Machine-learning estimates, not calculations

Crystal  Space group  System  Theory  Remark  Result
SiC  -  -1 state of the N_Si-V_Si pair, 4H  estimated HSE06  -  migration barrier 6.36 eV
monoclinic HfO2  P21/c  Te_O-C_i pair  surrogate HSE06  shallow levels aren't counted  ε(-2/-3) measured down from the conduction band edge 0.4 eV
sapphire (Al2O3)  -  complex of the Sn_Al substitutional defect and W occupying one Al site at nearest-neighbour separation  estimated HSE06  -  charge-neutral pair binding energy 0.86 eV